Zr10Tl2Co2Sb7P12 (#5) was studied in ML-r2SCAN meta-GGA, where its spontaneous magnetization equals 0.010 T. CaV4O10 (#39) was studied in ML-r2SCAN meta-GGA, where its Young's modulus of elasticity equals 75 GPa. Within ML-r2SCAN meta-GGA, Ba2Sr6Sc3MnGe12Os16 (#115) is found to have an elastic constant C44 of 40.2 GPa. a film of LaRu2(100) on Th3N4(0001) was studied in ML-r²SCAN+rVV10, where its shortest interfacial contact distance equals 2.00 Å. NiCoAlO4 (#58) was studied in ML-r²SCAN+U, where its vibrational Helmholtz energy A_vib at 298 K equals 68 meV atom⁻¹. Within ML-r²SCAN, against HSE06's band edges, Mg on the Al site (Mg_Al) in AlNbO4 (aluminum orthoniobate) (#12) is found to have a trap depth of the deepest defect level, relative to the nearest band edge of 1.21 eV. a film of Cu6Sn5(001) on Ti(10-10) was studied in ML-r²SCAN+rVV10, where its contact potential difference equals 0.54 eV. CdSi2Ag4HgTe4S4 (#42) was studied in ML-r2SCAN meta-GGA, where its elastic constant C11 equals 69 GPa. Ca2CrSnO6 (I4/mmm) was studied in ML-r²SCAN+U, where its largest on-site spin moment (sphere-integrated) equals 1.66 Bohr magnetons. a film of Nb3Te(110) on BaSnO3(100) was studied in ML-r²SCAN+rVV10, where its shortest interfacial contact distance equals 2.05 Å. Within ML-r²SCAN with HSE06 band edges, V3Rh in contact with CdZnTe2(001) (remark: this method failed a lab check) is found to have a p-type SBH of 0.59 eV. Fe on Ge's site in Ca2Ge7O16 (P-4b2) was studied in ML-r²SCAN with HSE06 band edges (remark: further charges may be stable), where its Ec − ε(1+/0) equals 4.00 eV. Within ML-r2SCAN meta-GGA, Sr2VO2F5 (#2) is found to have an effective hole mass for density of states calculations of 15.1 m0. A neutral vacant Al site (Va_Al) in VAl10 (#227) (at the Al-rich extreme) was studied in ML-r2SCAN meta-GGA, where its energy of formation with atoms fixed at their unrelaxed positions equals 0.95 eV. Within ML-r2SCAN meta-GGA, Cr7NbSe5 (#12) is found to have a product of resistivity and electron mean free path along the least favourable axis of 131 ×10⁻¹⁶ Ω m². Within ML-r²SCAN+rVV10, Fm-3m CrN(100) on P4/nmm CaHI(001) is found to have an interface dipole of 0.44 eV.